{"formula": "MgBa2Li4Si2N6", "sg": "C2/m", "case": "C atom occupying a N lattice site (C_N)", "xc": "ML-HSE06", "remark": "further charges may be stable", "transition level above valence band (+1/0) [eV]": 0.25}
{"formula": "dysprosium aluminate", "sg": "P63/mmc", "case": "Al vacancy (V_Al)", "xc": "ML-HSE06", "remark": "further charges may be stable; 4f levels left out", "transition level above valence band (0/-1) [eV]": 1.04}
{"formula": "YCrSeO6", "sg": "P-31c", "case": "Y migration by the vacancy mechanism, charge: 3, path: the easiest", "xc": "ML-r²SCAN+U on a learned potential's paths", "migration barrier [eV]": 3.54}
{"formula": "47.4SnO2·25.3SiO2·22.1ZnO·5.3Al2O3 glass", "xc": "ML-r²SCAN+rVV10", "remark": "a learned potential made the glass", "density [g/cm³]": 5.05}
{"formula": "LaUO4", "sg": "C2/c", "xc": "ML-r2SCAN", "remark": "without LO-TO splitting", "top optical phonon [cm⁻¹]": 641}
{"formula": "HgS0.125Te0.875/In0.625Al0.375P, (110) orientation, at the in-plane lattice constant of Ge", "xc": "ML-HSE06+SOC", "remark": "this method failed a lab check", "electron barrier from the first layer into the second [eV]": 1.10}
{"formula": "Ni13Ir2O16", "sg": "P-421m", "xc": "ML-r2SCAN", "predicted band gap [eV]": 0.47}
{"formula": "TmO2H2F", "sg": "P21/m", "xc": "ML-r²SCAN+rVV10", "hole mass [m_e]": 2.00}